Rough figures, taken from calculations and perturbed at random

## α-quartz SiO2, carbon at an oxygen site paired with a fluorine atom at an interstitial site
approximate HSE06 results
remark: C_O–F_i(-3) can rearrange into a lower defect; C_O–F_i(-3) may not be converged; C_O–F_i can rearrange into a lower defect
position of the -1/-3 level above the VBM: 6.34 eV

## cubic In2O3, C on O's site next to interstitial H
approximate HSE06 results
+1/-1 thermodynamic level (from VBM): 2.02 eV

## wurtzite ZnO, extra H atom between lattice sites and a single In atom replacing Zn side by side
approximate HSE06 results
ε(+2/0) − E_V: 2.73 eV

## hexagonal GaN, Sn in place of one Ga atom beside Li substituting for Ga
approximate HSE06 results
(+1/0) level measured from the valence band maximum: 0.48 eV

## monoclinic ZrO2 (P21/c), carbon substituting for oxygen beside a carbon atom occupying an oxygen site
approximate HSE06 results
remark: a level of C_O–C_O may be missing
+4/+2 level relative to the VBM: 1.85 eV

## zinc-blende GaAs (F-43m), Ga on As's site next to Mg on Ga's site
approximate HSE06 results
location of ε(0/-1) above the valence band edge: 0.23 eV

## bixbyite Y2O3, Hf on Y's site next to a vacancy of O
approximate HSE06 results
transition level above valence band (-1/-2): 5.66 eV

## α-Al2O3, Hf on Al's site next to Hf on Al's site
approximate HSE06 results
-1/-2 thermodynamic level (from VBM): 7.39 eV